Estimated by a model fitted to DFT

- monoclinic HfO2 in No. 14, (Lu_Hf + Cd_Hf) complex: surrogate DFT-HSE06 binding energy (positive if they attract) (between neutral defects) 0.84 eV